Estimated by a model fitted to DFT

ML-HSE06 gives Y hopping via vacancies in MgO (Fm-3m) (rock-salt, on Mg's site, paired with a vacancy of Mg, charge -1) a migration barrier of 2.69 eV. surrogate r2SCAN predicts that Ta_i^0 in α-Al2O3 has a diffusion barrier of 2.18 eV. ML-r2SCAN gives the -1 state of N atom at an interstitial site in In2O3 (bixbyite) a rate-limiting migration barrier of 1.82 eV. estimated HSE06 predicts that the C_As–V_As complex carrying total charge 0 in GaAs (F-43m) (zinc-blende) has a migration barrier of 2.62 eV. surrogate HSE06 gives As on Zn moving with a neighbouring V_Zn with charge -1 in zinc-blende ZnS a long-range migration barrier of 1.91 eV. ML-estimated r2SCAN gives the +1 state of Zr on interstitial sites in InP (F-43m) (zinc-blende) a rate-limiting migration barrier of 1.73 eV. surrogate HSE06 gives the +3 state of As atom at an interstitial site in TiO2 (I41/amd) (anatase) a migration barrier of 1.55 eV. ML-estimated HSE06 gives mobile interstitial Ta with charge +5 in hexagonal La2O3 an activation energy for migration of 1.73 eV. ML-predicted r2SCAN gives F(Si) diffusing via V(Si) in orthorhombic NiSi a migration barrier of 1.3 eV. ML-r2SCAN gives interstitial La, q = +3 in Cu2O (Pn-3m) (cuprite) a migration barrier of 1.1 eV. ML-r2SCAN gives the +1 state of Bi in interstitial configuration in GaN (P63mc) (wurtzite) a hopping barrier for long-range diffusion of 1.36 eV. ML-HSE06 gives Zn_i(0) in β-Ga2O3 a migration barrier of 0.41 eV. estimated r2SCAN predicts that Mo interstitial in the +4 charge state in 3C-SiC has a migration barrier of 3.08 eV. ML-HSE06 predicts that N-site C with an adjacent N vacancy carrying total charge -2 in Si2N2O (Cmc21) (orthorhombic) has a rate-limiting migration barrier of 4.61 eV. ML-estimated r2SCAN predicts that migration of interstitial Ca in BN (F-43m) (zinc-blende, charge +2) has a migration barrier of 2.02 eV. ML-estimated r2SCAN gives vacancy-mediated Cl diffusion in Y2O3 (Ia-3) (bixbyite, on O's site, paired with a vacancy of O, charge -1) a migration barrier of 3.02 eV. ML-estimated r2SCAN predicts that the +5 state of the Bi interstitial in rhombohedral YOF has a hopping barrier for long-range diffusion of 2.73 eV. surrogate HSE06 gives the interstitial C atom carrying total charge +2 in zinc-blende GaSb a migration barrier of 0.99 eV. surrogate r2SCAN predicts that the Si_N-V_N pair in rock-salt ZrN has a long-range migration barrier of 4.14 eV. ML-HSE06 gives Fe(i)^+2 in Si (diamond-cubic) a hopping barrier for long-range diffusion of 0.82 eV. ML-estimated HSE06 predicts that Ta_int with charge +3 in tetragonal SrTiO3 has a migration barrier of 1.76 eV. estimated r2SCAN gives Ag_Si + V_Si complex in CoSi2 (fluorite-type) an energy barrier for diffusion (excluding formation) of 1.9 eV. estimated r2SCAN predicts that the +1 state of Fe on interstitial sites in wurtzite ZnO has an activation energy for migration of 0.47 eV. ML-estimated HSE06 predicts that interstitial Ge diffusion in SnO (P4/nmm) (tetragonal, charge 0) has a migration enthalpy of 0.84 eV.